Within ML-r2SCAN, quasi-harmonic to first order, barium aluminum phosphide (Ba$_3$AlP$_3$) (Cmce) is found to have a mean linear thermal expansion at 300 K by r2SCAN of 13.7 10⁻⁶/K.